Calculated results with some random noise added

{"formula": "ordered Hf0.5Zr0.5O2", "sg": "Pc, #7", "case": "Hf-site Mg adjacent to Hf-site Sc (Mg_Hf–Sc_Hf), long-range-ordered alloy", "xc": "approximate HSE06 hybrid DFT", "remark": "the host may rearrange around Mg_Hf–Sc_Hf(+1); the host may rearrange around Mg_Hf–Sc_Hf(0)", "charge-state transition level (1+/0) under the CBM [eV]": 4.6}
{"formula": "zinc blende gallium monoarsenide", "sg": "F-43m, #216", "case": "Ga-site In adjacent to an As-site vacancy (In_Ga–V_As)", "xc": "approximate HSE06 hybrid DFT", "remark": "v_As can rearrange into a lower defect", "binding energy of the complex for neutral pair from neutral constituents (energy released on pairing) [eV]": 0.92}